Task: estimate the ML-DFT-HSE06 result for Ca2Cr2GeI2O14 [C2/c].
Answer: predicted band gap 3.01 eV

Q: What does ML-DD-r²SCANH with spin-orbit coupling give for the yttrium scandium sulfide YScS3 [P63mc]?
A: The predicted band gap is 2.82 eV.

Task: estimate the ML-HSE06+D3 result for BiCl2F [Pnma].
Answer: predicted band gap 4.51 eV

Task: estimate the ML-DFT-HSE06 result for GaF3 [R3m].
Answer: predicted band gap 7.68 eV